Predictions of a model fitted to DFT for possibly hypothetical materials (not simulated directly)

1. In2SiSe [#122]: ML-r²SCAN+rVV10 E_f -0.25 eV per atom
2. Cs2MnSn2Se3S [#2]: ML-r²SCAN, quasi-harmonic to first order mean linear thermal expansion coefficient at 300 K from r2SCAN 24.7 ×10⁻⁶ K⁻¹
3. Zr5Al3C (10-10) on a LaSeF (10-10) substrate: ML-r²SCAN+rVV10 with HSE06 band edges (remark: this method failed a lab check) electron barrier height 0.21 eV
4. francium potassium copper phosphide FrK2Cu3P2 [#166], sodium at the potassium position (NaK): ML-HSE (remark: further charges may be stable) ε(0/-) − E_v 2.02 eV
5. RhSn2 [P63/mmc]: ML-r²SCAN bulk resistivity at room temperature 15.7 μΩ cm
6. YCuZn2 intermetallic [#63]: ML-r²SCAN E_f -0.34 eV per atom
7. β-In0.25Ga1.75O3/β-Al1.5In0.5O3 on β-Al0.75In0.25GaO3(001): an ML model of a dielectric-dependent hybrid+SOC (remark: this method failed a lab check) conduction band offset E_c(β-Al1.5In0.5O3) − E_c(β-In0.25Ga1.75O3) 0.96 eV
8. amorphous In43Ge13B18Se26: ML-r²SCAN+rVV10 (remark: a learned potential made the glass) formation energy per atom (E_form) -0.19 eV per atom